Predictions of a model fitted to DFT (not calculations).

| compound | space group | method | absorptive part of the interband relative permittivity at 2 eV |
|---|---|---|---|
| Y2Sn3Pt2Rh | P-1 | ML-r²SCAN | 18 |
| YMn2Ga4 | Pn-3 | ML-r²SCAN | 22 |
| La2Al3ZnB4Mo2Au4 | P-4m2 | ML-r²SCAN | 19 |
| Ba2AgIn2 | C2/m | ML-r²SCAN | 14 |
| Zr2TaMoP7 | Fmmm | ML-r²SCAN | 19 |
| Y2Mg10Cu7W | Immm | ML-r²SCAN | 15 |
| Zr3Ac4S8 | C2/m | ML-r²SCAN | 4.0 |
| CeRhZn | Pnma | ML-r²SCAN | 22 |
| CaHf2Ga5 | Immm | ML-r²SCAN | 23 |
| Ni12In3Sb | P4/mmm | ML-r²SCAN | 18 |
| Rh2NiGe | Fmmm | ML-r²SCAN | 27 |
| Mg3Al | P63/mmc | ML-r²SCAN | 17 |
| HfZrTaTi3 | C2/m | ML-r²SCAN | 21 |
| Mn4MgIrZr2 | P-4m2 | ML-r²SCAN | 22 |
| CaLa3Th2Sc6 | R-3m | ML-r²SCAN | 22 |
| ScRh6Ge4In2 | P6/mmm | ML-r²SCAN | 17 |
| La3Mg3VIrCu | P-6 | ML-r²SCAN | 19 |
| ThSe | P-6m2 | ML-r²SCAN+rVV10 | 11 |
| LaRh6GeSn3 | P-6m2 | ML-r²SCAN | 21 |
| Co2Ni8Ge | C2/m | ML-r²SCAN | 23 |
| La2Cu3Si3Pd6 | Fmmm | ML-r²SCAN | 13 |
| Mg2CaSe | Cmcm | ML-r²SCAN | 11 |
| Nd3Cu4As4O2 | I4/mmm | ML-r²SCAN | 13 |
| La2Rh5P3 | Amm2 | ML-r²SCAN | 20 |